formula & theory & mass density ρ$_{m}$ [g/cm^3] \\
\hline
melt-quenched amorphous Al$_{0.83}$Si$_{0.17}$O$_{1.585}$ & an ML model of a learned potential & 2.82 \\
melt-quenched amorphous Si$_{0.69}$Y$_{0.21}$Sc$_{0.1}$O$_{x}$N$_{y}$ (N/(N+O) = 0.39) & an ML model of a learned potential & 3.38 \\
melt-quenched amorphous Si$_{0.6}$Sr$_{0.4}$O$_{x}$N$_{y}$ (N/(N+O) = 0.21) & an ML model of a learned potential & 3.44 \\
melt-quenched amorphous La$_{0.76}$Si$_{0.24}$O$_{1.62}$ & an ML model of a learned potential & 5.48 \\
amorphous Si22Ge11S67 & an ML model of a learned potential & 1.80 \\
melt-quenched amorphous As$_{20}$Sb$_{13}$Se$_{59}$Te$_{8}$ & an ML model of a learned potential & 4.69 \\
amorphous As28Se72 & an ML model of a learned potential & 4.21 \\
melt-quenched amorphous SiO$_{2}$-MgO-Y$_{2}$O$_{3}$ (24.5 mol% MgO and 6.4 mol% Y$_{2}$O$_{3}$, balance SiO$_{2}$) & an ML model of a learned potential & 2.75 \\
amorphous Si62Mg25Ti8Sc5 oxide & an ML model of a learned potential & 2.51 \\
melt-quenched amorphous As$_{10}$Sb$_{4}$Se$_{83}$Si$_{3}$ & an ML model of a learned potential & 4.17 \\
melt-quenched amorphous As$_{32}$Ge$_{13}$S$_{51}$Si$_{4}$ & an ML model of a learned potential & 3.00 \\
melt-quenched amorphous MgO-Al$_{2}$O$_{3}$-TiO$_{2}$ (19 mol% Al$_{2}$O$_{3}$ and 14.3 mol% TiO$_{2}$, balance MgO) & an ML model of a learned potential & 3.11 \\
melt-quenched amorphous Si$_{0.77}$Ta$_{0.18}$Al$_{0.05}$O$_{x}$N$_{y}$ (N/(N+O) = 0.4) & an ML model of a learned potential & 3.76 \\
melt-quenched amorphous La$_{2}$O$_{3}$-Al$_{2}$O$_{3}$-TiO$_{2}$ (28.6 mol% Al$_{2}$O$_{3}$ and 9.5 mol% TiO$_{2}$, balance La$_{2}$O$_{3}$) & an ML model of a learned potential & 5.27 \\
melt-quenched amorphous Ge$_{16}$Sb$_{13}$Se$_{44}$Te$_{27}$ & an ML model of a learned potential & 4.84 \\
melt-quenched amorphous Al$_{2}$O$_{3}$-Ta$_{2}$O$_{5}$-SiO$_{2}$ (21.6 mol% Ta$_{2}$O$_{5}$ and 19.8 mol% SiO$_{2}$, balance Al$_{2}$O$_{3}$) & an ML model of a learned potential & 4.28 \\
melt-quenched amorphous SiO$_{2}$-MgO-TiO$_{2}$ (34 mol% MgO and 30 mol% TiO$_{2}$, balance SiO$_{2}$) & an ML model of a learned potential & 3.07 \\
amorphous As28Ga17Te55 & an ML model of a learned potential & 5.24 \\
melt-quenched amorphous SrO-La$_{2}$O$_{3}$-SiO$_{2}$-TiO$_{2}$ (21.4 mol% SiO$_{2}$, 19 mol% La$_{2}$O$_{3}$ and 8.3 mol% TiO$_{2}$, balance SrO) & an ML model of a learned potential & 4.73 \\
melt-quenched amorphous As$_{11}$Ge$_{31}$Se$_{35}$Si$_{23}$ & an ML model of a learned potential & 4.11 \\
amorphous Ge7Si13As4S76 & an ML model of a learned potential & 1.97 \\
a-Si₀.₈Ta₀.₁₄Y₀.₀₆Ox & an ML model of a learned potential & 3.03 \\
melt-quenched amorphous Si$_{0.77}$Al$_{0.23}$O$_{x}$N$_{y}$ (N/(N+O) = 0.19) & an ML model of a learned potential & 2.51 \\
melt-quenched amorphous Ge$_{26}$Sb$_{9}$Se$_{65}$ & an ML model of a learned potential & 4.28 \\